Estimates for ideal, clean interfaces

[ML-predicted r2SCAN+rVV10] silver (111) on a corundum-type alumina (01−12) substrate (remark: this method failed a lab check: a work of adhesion's change between two substrates): work of separation W_sep = 0.82 J/m2
[ML-predicted r2SCAN+rVV10] Pnma PtGe(001) on I4/mmm Gd2BiO2(001): work of separation W_sep = 2.38 J/m2
[ML-predicted r2SCAN+rVV10] copper (100)/NaErS2 (0001) (remark: this method failed a lab check: work of separation): work of separation W_sep = 0.38 J/m2
[ML-predicted r2SCAN+rVV10] Pm-3m YB6(110) on P21/c Ca3WO6(10-1) (remark: this method failed a lab check: work of separation): work of separation W_sep = 2.01 J/m2
[ML-predicted r2SCAN+rVV10] Fm-3m Pd(111) on Fm-3m KH(100) (remark: this method failed a lab check: work of separation): work of separation W_sep = 1.55 J/m2
[ML-predicted r2SCAN+rVV10] nickel monoaluminide (110)/TiRe (100): work of separation W_sep = 4.17 J/m2
[ML-predicted r2SCAN+rVV10] Cmcm Zr3AlN(021) on P-3m1 ZrS2(0001) (remark: this method failed a lab check: work of separation): work of separation W_sep = 1.94 J/m2
[ML-predicted r2SCAN+rVV10] iridium (001) on a potassium bromide (001) substrate (remark: this method failed a lab check: a work of adhesion's change between two substrates): work of separation W_sep = 0.58 J/m2
[ML-predicted r2SCAN+rVV10] P-3m1 Ni2In3(01-11) on P63mc CdS(11-20) (remark: this method failed a lab check: work of separation): work of separation W_sep = 0.9 J/m2
[ML-predicted r2SCAN+rVV10] LuRh2 (100)/palladium (100): work of separation W_sep = 4.17 J/m2
[ML-predicted r2SCAN+rVV10] titanium aluminide (101) on a molybdenum dioxide (010) substrate (remark: this method has passed no lab check, and failed one on pairs that react): work of separation W_sep = 3.61 J/m2
[ML-predicted r2SCAN+rVV10] Si3Ge (112) [diamond structure (110)]/zirconium triselenide (001): work of separation W_sep = 0.66 J/m2
[ML-predicted r2SCAN+rVV10] Ti3O (0001)/ZrRu (110): work of separation W_sep = 4.33 J/m2
[ML-predicted r2SCAN+rVV10] PrCd (111)/strontium telluride (100) (remark: this method failed a lab check: work of separation): work of separation W_sep = 0.77 J/m2
[ML-predicted r2SCAN+rVV10] β-W (100)/FeCo (110): work of separation W_sep = 5.3 J/m2
[ML-predicted r2SCAN+rVV10] nickel monoaluminide (111)/indium monosulfide (010) (remark: this method failed a lab check: work of separation): work of separation W_sep = 2.06 J/m2
[ML-predicted r2SCAN+rVV10] Im-3m Li(110) on P-31m Ta2N(10-10): work of separation W_sep = 2.47 J/m2
[ML-predicted r2SCAN+rVV10] aluminum tetraoxycarbide (010)/cobalt(II) fluoride (101): work of separation W_sep = 1.98 J/m2
[ML-predicted r2SCAN+rVV10] P63/mmc La(0001) on C2/m In2Si2O7(110) (remark: this method failed a lab check: work of separation): work of separation W_sep = 2.83 J/m2
[ML-predicted r2SCAN+rVV10] Rb2Se3 (010)/barium antimonate (10-12): work of separation W_sep = 0.7 J/m2
[ML-predicted r2SCAN+rVV10] sodium bismuthate (0001)/gallium fluoride (0001): work of separation W_sep = 0.42 J/m2
[ML-predicted r2SCAN+rVV10] SrAg5 (11-21)/Nb3Se4 (10-10): work of separation W_sep = 1.21 J/m2
[ML-predicted r2SCAN+rVV10] iron (100)/strontium (10-11): work of separation W_sep = 1.78 J/m2
[ML-predicted r2SCAN+rVV10] SrMg2As2 (0001)/hafnium triselenide (101): work of separation W_sep = 0.65 J/m2